Machine-learning estimates, not calculations

formula & method & remark & work of separation [J/m²] \\
\hline
Fm-3m Rb2Se(110) on Pm-3m SrZrO3(110) & ML-r²SCAN+rVV10 & - & 0.8 \\
CuAu(101) on Al-ended LiAlO2(101) (γ-LiAlO2 structure) & ML-r²SCAN+rVV10 & this method failed a lab check: a work of adhesion's change between two substrates & 1.2 \\
scandium(III) telluride (001)/calcium sulfide (100) interface & ML-r²SCAN+rVV10 & - & 0.4 \\
scandium trialuminide (100)/BeO2H2(001) interface & ML-r²SCAN+rVV10 & this method failed a lab check: work of separation & 0.6 \\
HoTl(110)/silver subfluoride (01-11) interface & ML-r²SCAN+rVV10 & - & 2.6 \\
Ti6Ge5(010)/Ru5Si3(010) interface & ML-r²SCAN+rVV10 & - & 4.3 \\
gold(111)/Y5Ge3(0001) interface & ML-r²SCAN+rVV10 & - & 3.1 \\
NbAu2(11-20)/iridium oxide (100) interface & ML-r²SCAN+rVV10 & - & 3.5 \\
Li2CeP2(0001)/K2PtS2(011) interface & ML-r²SCAN+rVV10 & - & 0.5 \\
P21/c MoO2(100) on Fm-3m LaH2(110) & ML-r²SCAN+rVV10 & - & 1.8 \\
LiPd(0001)/gadolinium tantalate (001) interface & ML-r²SCAN+rVV10 & this method failed a lab check: work of separation & 1.9 \\
I4/mmm MoSi2(101) on Cmcm BaZnOS(110) & ML-r²SCAN+rVV10 & this method failed a lab check: work of separation & 2 \\
thorium disulfide (011)/Si2CN4(100) interface & ML-r²SCAN+rVV10 & - & 1 \\
iron(110)/distrontium silicide (001) interface & ML-r²SCAN+rVV10 & this method failed a lab check: work of separation & 2.1 \\
RuAl(110) on Li3PO4(110) (lithiophosphate structure) & ML-r²SCAN+rVV10 & this method failed a lab check: a work of adhesion's change between two substrates & 0.5 \\
thorium(111)/scandium monosulfide (100) interface & ML-r²SCAN+rVV10 & - & 1.4 \\